Calculated results with some random noise added

{"formula": "wurtzite beryllia", "case": "vacancy-assisted diffusion of substitutional Li on Be sites, charge state -3", "xc": "approximate r²SCAN", "remark": "The guest and the vacancy have formal charges of one sign, so they may repel, and be kept together only by the definition", "migration barrier in the (0 0 1) plane [eV]": 2.1}
{"formula": "ZnO", "sg": "P63mc", "case": "Ta migration by the interstitial mechanism, wurtzite, charge +5", "xc": "approximate HSE", "remark": "In r2SCAN a form with the displaced host atom further from the guest, or the host further rearranged, lies up to 0.8 eV below the lowest compact form", "migration barrier in the (0 0 1) plane [eV]": 1.64}
{"formula": "rhombohedral LAO", "case": "vacancy-assisted diffusion of substitutional F on O sites, charge state +3", "xc": "approximate r²SCAN", "remark": "The guest and the vacancy have formal charges of one sign, so they may repel, and be kept together only by the definition", "three-dimensional migration energy [eV]": 0.92}
{"formula": "4H-silicon carbide", "case": "migration of the H interstitial, charge state -1", "xc": "approximate r²SCAN", "migration barrier in the (0 0 1) plane [eV]": 2.49}